Machine-learning estimates, not calculations

{"formula": "4H-SiC", "case": "Ta interstitial migration, 3+ charge state", "xc": "ML-predicted r2SCAN", "migration barrier [eV]": 2.29}